Task: estimate the ML-r2SCAN+U result for SrCrO3 (space group P2_1/m, no. 11).
Answer: VB1–VB2 splitting in the spin channel of the VBM 0.016 eV

Task: estimate the ML-r2SCAN+rVV10 result for CsAlMnS3 (space group Cmcm, no. 63).
Answer: VB1–VB2 splitting in the spin channel of the VBM 0.013 eV

Task: estimate the ML-DFT-r2SCAN result for Tl2CdGaCuF13 (space group C2/m, no. 12).
Answer: VB1–VB2 splitting in the spin channel of the VBM 0.608 eV

Task: estimate the ML-r2SCAN+U result for Ni2FeTaO6 (space group R3, no. 146).
Answer: VB1–VB2 splitting in the spin channel of the VBM 0.000 eV

Q: What does ML-r2SCAN+U give for UMnNiBi2O10 (space group I4_1/a, no. 88)?
A: The VB1–VB2 splitting in the spin channel of the VBM is 0.015 eV.

Task: estimate the ML-r2SCAN+U result for Sr23CdNi24O72 (space group Cm, no. 8).
Answer: VB1–VB2 splitting in the spin channel of the VBM 0.008 eV

Task: estimate the ML-r2SCAN+U result for KMnMo2O8 (space group P-1, no. 2).
Answer: VB1–VB2 splitting in the spin channel of the VBM 0.816 eV

Task: estimate the ML-r2SCAN+U result for MnSeO4 (space group Pmn2_1, no. 31).
Answer: VB1–VB2 splitting in the spin channel of the VBM 0.009 eV

Task: estimate the ML-r2SCAN+U result for KMgNiF7 (space group P21/c).
Answer: VB1–VB2 splitting in the spin channel of the VBM 0.001 eV

Q: What does ML-DFT-r2SCAN give for SrCrCoO4(OH) (space group P2_12_12_1, no. 19)?
A: The VB1–VB2 splitting in the spin channel of the VBM is 0.011 eV.

Task: estimate the ML-r2SCAN+U result for NpTa2V3Cd2O16 (space group C2/m, no. 12).
Answer: VB1–VB2 splitting in the spin channel of the VBM 0.025 eV

Task: estimate the ML-r2SCAN+rVV10 result for CuNb4O10 (space group Cc, no. 9).
Answer: VB1–VB2 splitting in the spin channel of the VBM 0.045 eV

Q: What does ML-r2SCAN+U give for Ga4CoO8 (space group P-1)?
A: The VB1–VB2 splitting in the spin channel of the VBM is 0.085 eV.

Q: What does ML-r2SCAN+U give for Ca5MnS6 (space group C2/m, no. 12)?
A: The VB1–VB2 splitting in the spin channel of the VBM is 0.001 eV.

Task: estimate the ML-DFT-r2SCAN result for Ra4Cu3TiO9 (space group Pm-3n).
Answer: VB1–VB2 splitting in the spin channel of the VBM 0.002 eV

Q: What does ML-DFT-r2SCAN give for Mg3V2O8 (space group P-1, no. 2)?
A: The VB1–VB2 splitting in the spin channel of the VBM is 0.033 eV.

Q: What does ML-r2SCAN+rVV10 give for Li2Cu2USe4 (space group C2/m, no. 12)?
A: The VB1–VB2 splitting in the spin channel of the VBM is 0.234 eV.

Task: estimate the ML-DFT-r2SCAN result for Na3MgNiClO6 (space group Cc, no. 9).
Answer: VB1–VB2 splitting in the spin channel of the VBM 0.015 eV

Task: estimate the ML-r2SCAN+U result for CsPuOF3 (space group Pbam).
Answer: VB1–VB2 splitting in the spin channel of the VBM 0.006 eV

Task: estimate the ML-r2SCAN+U result for Co2MnPaO6 (space group I4/m, no. 87).
Answer: VB1–VB2 splitting in the spin channel of the VBM 0.105 eV

Task: estimate the ML-r2SCAN+U result for CsFe(SO5)(SO4) (space group P-1).
Answer: VB1–VB2 splitting in the spin channel of the VBM 0.012 eV

Task: estimate the ML-r2SCAN+U result for Ca15Ti14CuO37 (space group C2/m, no. 12).
Answer: VB1–VB2 splitting in the spin channel of the VBM 0.019 eV

Q: What does ML-r2SCAN+U give for Ba4La2TcMoO12 (space group Imm2, no. 44)?
A: The VB1–VB2 splitting in the spin channel of the VBM is 0.092 eV.

Task: estimate the ML-r2SCAN+rVV10 result for Rb3Sr2NpS6 (space group C2/m, no. 12).
Answer: VB1–VB2 splitting in the spin channel of the VBM 0.215 eV